Estimates, from a fitted model

# ML-estimated linear thermal expansion coefficient [ppm/K]; ML-estimated enthalpy of formation ΔH_f [eV atom⁻¹]; ML-estimated volume per atom [Å³/atom]
Cs2Na3WCl9 = 31.0 -1.84 28.3
Ag6C2CdO6S = 19.9 -0.71 14.57
CsN10 = 37.7 0.36 16.38
CCo2O4 [Pnma] = 12.9 -1.45 9.99
O4PRbZn = 16.5 -2.47 15.72
SrCl1.96F0.04 = 25.8 -2.91 27.7
C2CaSn2Zr3 = 9.3 -0.80 18.72
O5Pm2Ti = 8.3 -3.69 14.32
Mo2Nb = 5.3 -0.04 16.59
W0.32Re0.68 = 6.4 0.02 15.00
C11Cr6Ho6SiTi3 = 8.7 -0.60 12.74
CePt13 [Fm-3c] = 7.5 -0.20 16.46
BiDyO3 [P1] = 10.2 -2.52 15.44
Pb0.18Ca0.001CO3.819 = 29.9 -0.54 15.11
BaGeIn2S6 [R3] = 10.9 -1.07 24.8
Cl7Cs3NaNd = 35.2 -2.44 33.4
Na0.98Fe0.32Co0.68O2 = 11.0 -1.66 9.98
Co0.88Zn0.12O = 12.9 -1.34 9.82
NiCl2O6 [Pa-3] = 28.2 -0.31 13.26
O10W3Zn = 7.1 -2.11 12.91
C2Er2O7 = 10.5 -2.77 11.40
KYW0.6Cr1.4O8 = 13.1 -2.42 14.33
Co2Te3 = 13.6 -0.20 20.6
In0.96Sc0.04N [P63mc] = 4.4 -0.16 15.40
Y2.96Ca0.04GaO6 = 10.3 -3.54 13.42
F6Se = 35.3 -1.62 14.77
Na0.94Ti0.3Ni0.7O2 = 13.2 -1.99 10.26
Li2VB5O10 = 10.4 -2.63 9.08
Sm2ZnRuO6 = 9.4 -2.64 11.98
CuHg2InNi4 [F-43m] = 15.7 -0.08 14.20
Cu2Nb [P6/mmm] = 11.2 -0.04 13.67
P2Te [P4/nmm] = 13.6 -0.04 24.3